Estimated by a model fitted to DFT

Compound & Space group & System & Functional & Remark & Result \\
\hline
monoclinic HfO$_2$ & - & W-for-Hf substitution adjacent to a Li interstitial defect & estimated HSE & shallow levels aren't counted & transition level above valence band (0/-2) 5.14 eV \\
3C-SiC & No. 216 & N-for-C substitution adjacent to a Re-for-C substitution & estimated HSE & - & binding energy (positive if they attract) (N_C(+1) + Re_C(+1) → N_C–Re_C(+2)) -0.19 eV \\